Rough figures, taken from calculations and perturbed at random.

For interfacial As-site N in the Al0.25Ga0.75As/GaAs(001) heterostructure (0.78·10¹⁴ at./cm²), the interfacial segregation energy relative to bulk GaAs expected from approximate r2SCAN is -0.37 eV.
[approximate r2SCAN+rVV10 with HSE06 band edges] The barrier height for electrons going from BeS to PbTi3O7 for BeS(111)B with a PbTi3O7(001) overlayer is -2.16 eV.
Here the migration energy barrier E_mig (for transport at least along [1 0 0]) for B_i diffusion in fluorite-type NiSi2 is given by approximate r2SCAN as about 0.11 eV.
As for amorphous Ta0.9Pr0.1O2.4 on GaN (remark: a learned potential made the glass; this method failed a lab check: barrier for electrons; 4f levels left out), the barrier height for electrons going from GaN to Ta0.9Pr0.1O2.4 with approximate r2SCAN with hybrid band edges comes out at about 1.55 eV.
Within approximate r2SCAN with HSE06 band edges, the ΦBn for the TiAl/AlGaSb2(110) interface (remark: this method failed a lab check: a barrier's change between two contacts on one III–V crystal; this method failed a lab check: a barrier's change between two nitrides or other such compounds on Si or Ge) comes to about 0.61 eV.
Q: What is the approximate r2SCAN work per unit area to separate the interface without relaxation for largely disordered CaPd on amorphous HfO2 with 2 O/nm² between them (remark: a learned potential made the glass)? A: about 3.3 J/m^2.
The approximate HSE06 value of the charge-state transition level (1+/0) under the CBM for the (F_O + Y_Zr) complex in ZrSiO4 (I41/amd) is 6.7 eV.
Going by approximate r2SCAN, the interfacial segregation energy relative to bulk In0.25Ga0.75N for Al substituting for Ga or In at the In0.25Ga0.75N/GaN(0001) interface (0.71·10¹⁴ at./cm²) should be about 0.0 eV.
Approximate r2SCAN | Ge_i diffusion in tetragonal SnO (q = +2) | Em (3D, upper bound) | about 1.17 eV
Evaluating the barrier height for electrons going from InP to CaCrO4 for InP(100) with a CaCrO4(101) overlayer with approximate r2SCAN+rVV10 with HSE06 band edges gives about -1.01 eV.
Next is interfacial N-site As in the AlN/GaN(0001) heterostructure (0.71·10¹⁴ at./cm²), where approximate r2SCAN puts the interfacial segregation energy relative to bulk AlN at about -1.40 eV.
The value we adopt for the approximate HSE06 Em along [0 0 1] of S_i diffusion in orthorhombic Si2N2O (q = -2) is 1.1 eV.
